Rough figures, taken from calculations and perturbed at random

With approximate r2SCAN, we obtain for interstitial calcium diffusion in YF3 (Pnma) (orthorhombic, charge +2) a hopping barrier for long-range diffusion (along [0 1 0]) of 0.79 eV.
Calculations on N occupying one O site next to a vacant Al site in theta-Al2O3 with approximate HSE06 (remark: N_O–v_Al(-3) may not be converged; N_O–v_Al can rearrange into a lower defect; v_Al(-3) may not be converged) yield an energy lowering upon pairing, N_O(0) + v_Al(-3) → N_O–v_Al(-3) of 0 eV.
With approximate HSE06, we obtain for the nearest-neighbour configuration of N on the O sublattice and F substituting for O in rutile GeO2 a location of ε(+1/0) above the valence band edge of 1.24 eV.
With approximate HSE06, we obtain for one O atom in place of a host Se atom and the N_Se substitutional defect side by side in bulk 2H-WSe2 a charge-conserving binding energy for N_Se(0) + O_Se(0) → N_Se–O_Se(0) of 0.13 eV.
Calculations on Ga substituting for Hf and C on the O sublattice on neighbouring sites in HfZrO4 (Pc) (an ordered alloy) with approximate HSE06 yield a binding energy of the neutral pair of 4.28 eV.
With approximate r2SCAN, we obtain for interstitial Br diffusion in HfO2 (P21/c) (monoclinic, charge +1) a migration barrier (within the (1 0 0) plane) of 1.74 eV.
Calculations on fluorine at an oxygen site beside boron substituting for beryllium in bromellite (BeO) with approximate HSE06 (remark: B_Be–F_O can rearrange into a lower defect) yield a binding energy for B_Be(-1) + F_O(+1) → B_Be–F_O(0) of 1.7 eV.
Calculations on a vacancy of S next to interstitial H in zinc-blende ZnS (F-43m) with approximate HSE06 yield a E(+1/-1) − E_VBM of 2.86 eV.
With approximate r2SCAN, we obtain for Ca on La moving with a neighbouring V_La in the -4 charge state in La2O3 (hexagonal) (remark: The guest and the vacancy have formal charges of one sign, so they may repel, and be kept together only by the definition) a hopping barrier for long-range diffusion (within the (0 0 1) plane) of 1.21 eV.
With approximate HSE06, we obtain for an O interstitial beside substitutional Zr on the Si sublattice in quartz (SiO2) (P3221) a 0/-1 transition level relative to the CBM (downward) of 3.66 eV.
With approximate HSE06, we obtain for a single P atom replacing Si and a vacancy on the C sublattice on neighbouring sites in β-SiC an energy of the +1/0 transition above the valence band top of 1.88 eV.
Calculations on S at a site normally held by Si directly beside the O interstitial in diamond cubic Si (Fd-3m) with approximate HSE06 yield a transition level above valence band (+1/0) of 0.8 eV.
With approximate r2SCAN, we obtain for vacancy-mediated Nb diffusion in TiN (Fm-3m) (rock-salt, on Ti's site, paired with a vacancy of Ti) a migration enthalpy (in all three dimensions) of 4.26 eV.
With approximate HSE06, we obtain for Ca on Y's site next to Ca on Y's site in bixbyite Y2O3 (remark: the host may rearrange around Ca_Y–Ca_Y(+1); the host may rearrange around Ca_Y(+1)) a binding energy (attraction positive) for Ca_Y(0) + Ca_Y(+1) → Ca_Y–Ca_Y(+1) of 1.04 eV.
Calculations on N on the O sublattice as a nearest neighbour of Si substituting for Al in rhombohedral LaAlO3 with approximate HSE06 (remark: N_O–Si_Al(+5) may not be converged) yield a transition level above valence band (+5/+4) of -0.08 eV.
Calculations on F substituting for O beside an Al atom occupying a Zn site in wurtzite ZnO with approximate HSE06 yield a binding energy with the Fermi level at the conduction band's bottom of -0.97 eV.
Calculations on the Zr-on-Ga substitution directly beside C substituting for O in beta-Ga2O3 with approximate HSE06 yield a neutral binding energy of 0.92 eV.
With approximate r2SCAN, we obtain for Si_Co + V_Co complex in hcp Co an energy barrier for diffusion (excluding formation) (within the (0 0 1) plane) of 0.45 eV.
With approximate HSE06, we obtain for a La_Sr substitution paired with a V_Ti vacancy in tetragonal SrTiO3 (remark: sensitive to the host's soft mode; the perfect host can distort, which the reference lacks; the host may rearrange around La_Sr–v_Ti(+1); La_Sr–v_Ti can rearrange into a lower defect; the host may rearrange around v_Ti(0); v_Ti can rearrange into a lower defect) a stabilization energy of the pair in La_Sr(+1) + v_Ti(0) → La_Sr–v_Ti(+1) of -0.28 eV.
With approximate HSE06, we obtain for S on C's site next to S on C's site in diamond a fixed-charge binding energy for S_C(-1) + S_C(0) → S_C–S_C(-1) of 3.18 eV.
Calculations on the Sc_Ga-N_i pair in wurtzite GaN (P63mc) with approximate HSE06 yield a thermodynamic +1/0 level above the valence band of 1.42 eV.
With approximate HSE06, we obtain for the interstitial Zr atom, q = +4 in cubic BN (remark: In r2SCAN a form with the displaced host atom further from the guest, or the host further rearranged, lies up to 0.6 eV below the lowest compact form) a migration barrier (in all three dimensions) of 3.91 eV.
With approximate HSE06, we obtain for a complex of Al substituting for Sc and a N_O substitution in cubic Sc2O3 (Ia-3) an energy gain upon Al_Sc(0) + N_O(+4) → Al_Sc–N_O(+4) of 0.74 eV.
With approximate r2SCAN, we obtain for Ni_Rh with a neighbouring V_Rh in Rh (fcc) a migration energy (in all three dimensions) of 1.26 eV.
With approximate HSE06, we obtain for P occupying one Si site with the F interstitial as its nearest neighbour in zinc-blende SiGe (an ordered alloy) (remark: P_Si(+1) can rearrange into a lower defect; F_i can rearrange into a lower defect) a binding energy, neutral complex from neutral partners of 1.46 eV.
With approximate HSE06, we obtain for Zn on Ga's site next to a vacancy of Ga in GaSb-I a location of ε(-2/-3) above the valence band edge of 1.1 eV.
Calculations on Au migration by the interstitial mechanism in Si3N4 (P63/m) (β-phase, charge -1) with approximate r2SCAN yield a migration barrier (along [0 0 1]) of 0.51 eV.
Calculations on P at a site normally held by In directly beside one Si atom in place of a host In atom in zinc-blende InP (F-43m) with approximate HSE06 yield a complex binding energy, P_In(0) + Si_In(+1) → P_In–Si_In(+1) of 0.46 eV.
With approximate HSE06, we obtain for Ga on Zr's site next to N on O's site in monoclinic ZrO2 a transition level above valence band (+3/+2) of 1.47 eV.
With approximate r2SCAN, we obtain for the +2 state of C_i in AlN (P63mc) (wurtzite) a diffusion barrier (within the (0 0 1) plane) of 1.32 eV.
With approximate HSE06, we obtain for the interstitial Mn atom carrying total charge +2 in zinc-blende GaAs (unpaired electrons: 5) a migration barrier (in all three dimensions) of 0.31 eV.
Calculations on a single Ta atom replacing Sn with a vacancy on the Sn sublattice as its nearest neighbour in rutile SnO2 with approximate HSE06 (remark: the host may rearrange around Ta_Sn–v_Sn(0); Ta_Sn–v_Sn can rearrange into a lower defect; the host may rearrange around v_Sn(-1); v_Sn can rearrange into a lower defect) yield a complex binding energy, Ta_Sn(+1) + v_Sn(-1) → Ta_Sn–v_Sn(0) of 2.01 eV.